Approximate values: calculated results with some random noise added.

We consider a substitutional C impurity (Ge or Si site) at the Si0.5Ge0.5-on-Si(111) interface (1.95·10¹⁴ at./cm²) (remark: the alloy is an ordered stand-in), for which the approximate HSE06 impurity energy in bulk Si0.5Ge0.5 relative to bulk silicon is -0.02 eV.
Applied to Mg in place of Ge or Si at the interface of Si0.5Ge0.5 on Si(001) (1.69×10¹⁴ per cm²) (remark: the alloy is an ordered stand-in), approximate HSE06 gives the impurity energy in bulk Si0.5Ge0.5 relative to bulk silicon as -0.62 eV.
[approximate r2SCAN] The impurity energy in bulk Si0.75Ge0.25 relative to bulk silicon for a substitutional Sb impurity (Ge or Si site) at the Si0.75Ge0.25-on-Si(110) interface (1.19·10¹⁴ at./cm²) (remark: the alloy is an ordered stand-in) is 0.0 eV.
Next is a substitutional S impurity (Ge or Si site) at the Si0.5Ge0.5-on-Si(111) interface (1.95·10¹⁴ at./cm²) (remark: the alloy is an ordered stand-in), where approximate r2SCAN puts the impurity energy in bulk Si0.5Ge0.5 relative to bulk silicon at about 0.1 eV.
The approximate r2SCAN data give the dopant energy in bulk In0.5Ga0.5P relative to bulk GaAs for the Cd-on-Ga or Cd-on-In substitutional defect at the interface of In0.5Ga0.5P on (001) GaAs (1.56·10¹⁴ at./cm²) as 0.03 eV.
For the S-on-As or S-on-P substitutional defect at the interface of In0.5Ga0.5As on (001) InP (1.43·10¹⁴ at./cm²), approximate r2SCAN gives the dopant energy in bulk In0.5Ga0.5As relative to bulk InP as about 0.1 eV.
In the case of interstitial Cu at the AlAs/GaAs(001) interface (1.56·10¹⁴ at./cm²), the dopant energy in bulk AlAs relative to bulk GaAs from approximate HSE06 is -0.23 eV.
With the approximate r2SCAN functional, the partition energy ΔE (in Si − in Si0.75Ge0.25) for interstitial Br at the Si/Si0.75Ge0.25(001) interface (1.66·10¹⁴ at./cm²) (remark: the alloy is an ordered stand-in) works out to 0.0 eV.
The solute energy difference (germanium interior minus silicon interior) for thallium occupying Ge or Si lattice sites at the interface of germanium on (110)-oriented silicon (1.59·10¹⁴ at./cm²), according to approximate HSE06, is -0.47 eV.
Approximate HSE06 predicts the dopant energy in bulk In0.25Ga0.75N relative to bulk GaN for the Be-on-Ga or Be-on-In substitutional defect at the interface of In0.25Ga0.75N on (0001) GaN (2.85·10¹⁴ at./cm²) to be -0.3 eV.
Q: What is the approximate HSE06 dopant energy in bulk AlAs relative to bulk GaAs for interstitial F at the AlAs/GaAs(001) interface (1.56·10¹⁴ at./cm²)? A: about -0.65 eV.
We report the approximate HSE06 solute energy difference (germanium interior minus silicon interior) for gallium occupying Ge or Si lattice sites at the interface of germanium on (001)-oriented silicon (1.69·10¹⁴ at./cm²) as -0.65 eV.
What does approximate r2SCAN give for the dopant energy in bulk In0.5Al0.5As relative to bulk In0.5Ga0.5As of Zn substituting for Al, Ga or In at the In0.5Al0.5As/In0.5Ga0.5As(001) interface (1.44·10¹⁴ at./cm²)? about 0.18 eV.
